Estimates, from a fitted model

# ML-estimated characteristic Debye temperature [K]; ML-estimated maximum zone-centre phonon frequency [cm^-1]; ML-estimated volume per atom [Å³]
Fe$_{1.16}$Ni$_{0.84}$ | 380, 290, 11.70
monoclinic LuHoO$_{2}$(O$_{2}$) (Cm, #8) | 390, 790, 12.42
Sr$_{2}$Fe$_{6}$O$_{11}$ | 470, 780, 12.40
Al$_{0.36}$Ga$_{0.64}$As | 350, 370, 22.6
B$_{6}$Os$_{5}$ | 530, 680, 9.86
AgSn | 190, 160, 22.2
SmAs₃H₆O₆ | 270, 2200, 12.60
GaSnTeO | 200, 540, 22.6
Ni$_{0.43}$Fe$_{1.57}$CrGa | 390, 270, 12.21
EuCdSb$_{2}$ | 180, 150, 28.6
Nb$_{0.6}$Zr$_{0.4}$ | 200, 230, 20.0
Cs$_{3}$Si$_{5}$Pt$_{9}$ | 190, 400, 21.2
Cd$_{4}$Se$_{2}$TeO | 170, 390, 25.7
Ti$_{0.3}$V$_{0.7}$GeRu$_{2}$ | 430, 300, 13.60
Fe0.75In0.25Se0.963 | 200, 280, 21.6
CsCl$_{0.85}$Br$_{0.15}$ | 160, 120, 36.5